Surrogate-model predictions

Compound	Symmetry	Case	Method	Remark	Result
monoclinic HfO2	P2_1/c, No. 14	pair made of Li incorporated on the Hf sublattice and a Hf antisite on the O site (Li_Hf–Hf_O)	ML-estimated HSE06	-	pair binding energy (Hf_O^{••} + Li_Hf′′′ → (Hf_O–Li_Hf)′, > 0 is attractive) 3.64 eV
corundum (Al2O3)	-	pair made of Fe incorporated on the Al sublattice and C incorporated on the Al sublattice (Fe_Al–C_Al)	ML-estimated HSE06	-	pair binding energy (C_Al^{•} + Fe_Al^{•} → (C_Al–Fe_Al)^{••}, > 0 is attractive) 0.58 eV
4H-SiC	-	pair made of S incorporated on the C sublattice and Cl incorporated on the C sublattice (S_C–Cl_C)	surrogate HSE06	shallow levels aren't counted	charge-state transition level (1−/0) under the CBM 0.12 eV